Estimated by a model fitted to DFT

Q: What does ML-r²SCAN+rVV10 give for Cmcm FeAl6(100) on Im-3m Ra(110)?
A: The work per unit area to separate the interface into two free surfaces is 1.55 J m⁻².

Q: What does ML-r²SCAN+rVV10 give for Ni3S2 (10-11)/ScSe (100)?
A: The work per unit area to separate the interface into two free surfaces is 1.6 J m⁻².

Task: estimate the ML-r²SCAN+rVV10 result for I4/mcm TiSb2(101) on Pnma Cr3C2(001).
Answer: work per unit area to separate the interface into two free surfaces 3.18 J m⁻²

Q: What does ML-r²SCAN+rVV10 give for Pt (111)/PbTi3O7 (001) (remark: this method failed a lab check: work of separation)?
A: The work per unit area to separate the interface into two free surfaces is 1.28 J m⁻².

Q: What does ML-r²SCAN+rVV10 give for HfSi2 (010)/NiGe (001)?
A: The work per unit area to separate the interface into two free surfaces is 2.98 J m⁻².

Q: What does ML-r²SCAN+rVV10 give for Co2B (110)/PrOI (001) (remark: this method failed a lab check: work of separation)?
A: The work per unit area to separate the interface into two free surfaces is 0.63 J m⁻².

Task: estimate the ML-r²SCAN+rVV10 result for Pd4Se (001)/Co2Si (001).
Answer: work per unit area to separate the interface into two free surfaces 4.04 J m⁻²

Q: What does ML-r²SCAN+rVV10 give for PdHg (111)/Ba2PdF6 (100) (remark: this method failed a lab check: work of separation)?
A: The work per unit area to separate the interface into two free surfaces is 0.61 J m⁻².